# Values estimated by a neural network for possibly hypothetical materials (not simulated directly)

| Crystal | Symmetry | Functional | Remark | Estimated dE_g^dir/d ln V [eV] |
|---|---|---|---|---|
| Hg₃Nb₂(SO₄)F₁₀ | Fdd2, No. 43 | ML-r²SCAN+rVV10 | - | 0.4 |
| Mg₂AgScS₄ | P2/m, No. 10 | ML-r²SCAN | - | 1.8 |
| AuAlS2 | P3m1 | ML-r²SCAN | - | -0.2 |
| LiAlSiO₄ | Pnma, No. 62 | ML-r²SCAN | - | -8.1 |
| Sr₂PbSnO₆ | P2₁/c, No. 14 | ML-r²SCAN | - | -7.6 |
| LaAlSe₂ | Pm, No. 6 | ML-r²SCAN | - | 0.6 |
| CaO2 | I4/mmm | ML-r²SCAN | - | -1.1 |
| Sr₆Ca₂NbB₄O₁₆ | Pm, No. 6 | ML-r²SCAN | - | 0.3 |
| C₈H₇BaPO₅ | P-1, No. 2 | ML-r²SCAN+rVV10 | - | 1.4 |
| Dy3MnCuSiS9 | I-4 | ML-r²SCAN | 4f levels left out | 0.0 |
| Hg₂FeAsO₆ | P1, No. 1 | ML-r²SCAN+U | - | -1.7 |
| Ag₂Gd₂Hf₃O₁₀ | Cmcm, No. 63 | ML-r²SCAN | - | -0.1 |
| C₁₂H₈F₂As₂ | F-43m, No. 216 | ML-r²SCAN+rVV10 | - | 1.3 |
| Ca₂PN₃ | Cmcm, No. 63 | ML-r²SCAN | - | -0.9 |
| K₂Mo(IO₃)₆ | R-3, No. 148 | ML-r²SCAN | - | 0.5 |
| CaSiN₂ | Cmce, No. 64 | ML-r²SCAN | - | -1.4 |
| Ba₂Cu₂HfS₅ | C2/m, No. 12 | ML-r²SCAN | - | 1.5 |
| Na₅Al₃F₁₄ | P4/mnc, No. 128 | ML-r²SCAN | - | -5.5 |
| Na₂MgHfSe₄ | P2/m, No. 10 | ML-r²SCAN | - | 1.5 |
| CaAgLaTe3 | P21/m | ML-r²SCAN+rVV10 | - | 1.8 |
| C₄H₆CuN₆Rb₂O₄ | P2/c, No. 13 | ML-r²SCAN+rVV10 | - | 0.3 |
| K₃CaB₅O₁₀ | P-1, No. 2 | ML-r²SCAN | - | -4.4 |
| MgTaRuGa | F-43m, No. 216 | ML-r²SCAN | - | -1.3 |
| Ba₃SrTe₂O₉ | P-3m1, No. 164 | ML-r²SCAN+U | - | 1.1 |
| Y₃PSe₃ | P6₃/m, No. 176 | ML-r²SCAN+rVV10 | - | 2.8 |
| Gd₃Sc₂In₃Bi₂O₁₅ | P2/c, No. 13 | ML-r²SCAN | - | -0.2 |
| Li₂MnNb₃O₉ | P6₃/m, No. 176 | ML-r²SCAN | - | 2.1 |
| YBi(SbO₄)₂ | I-4m2, No. 119 | ML-r²SCAN | - | -0.8 |
| Ga₅Si₅Ge₅As₂P₃ | R3m, No. 160 | ML-r²SCAN | - | -0.2 |
| Bi2TeS2 | R3m | ML-r²SCAN | - | 3.2 |
| CuMnS4O10 | P42/nbc | ML-r²SCAN+U | - | -0.2 |